ML-r²SCAN with hybrid band edges predicts that a-GeMgO₃ on top of 4H-SiC (remark: a learned potential made the glass; this method failed a lab check) has a conduction band offset (barrier for electrons) of 0.06 eV.
ML-DFT (r2SCAN) predicts that crystalline OsTc/a-HfO₂, interfacial oxygen 4.5 nm⁻² (remark: a learned potential made the glass) has an unrelaxed work of adhesion of 2.06 J m-2.